1L ZrS2 in contact with PdBi2; ML-r2SCAN+rVV10; unrelaxed work of separation 0.47 J/m²
1L h-BN in contact with Ti2CCl2; ML-r2SCAN+rVV10; unrelaxed work of separation 0.26 J/m²
1L WSe2 in contact with WSi2(110); ML-r2SCAN+rVV10; unrelaxed work of separation 0.67 J/m²
1L MoSi2N4 in contact with Al(110); ML-r2SCAN+rVV10; unrelaxed work of separation 0.28 J/m²
1L MoSi2N4 in contact with TiN(100); ML-r2SCAN+rVV10; unrelaxed work of separation 0.53 J/m²
monolayer BiOCl on Rh(100); ML-r2SCAN+rVV10; unrelaxed work of separation 0.77 J/m²
monolayer SnO on Sb(01-12); ML-r2SCAN+rVV10; unrelaxed work of separation 0.30 J/m²
monolayer HfSe2 on Td-WTe2; ML-r2SCAN+rVV10; unrelaxed work of separation 0.25 J/m²
monolayer PdSe2 on PdTe2; ML-r2SCAN+rVV10; unrelaxed work of separation 0.30 J/m²
1L MoSe2 in contact with NbSe2; ML-r2SCAN+rVV10; unrelaxed work of separation 0.32 J/m²
1L phosphorene in contact with CoSi2(111); ML-r2SCAN+rVV10; unrelaxed work of separation 1.28 J/m²
1L SnS2 in contact with Bi(01-12); ML-r2SCAN+rVV10; unrelaxed work of separation 0.34 J/m²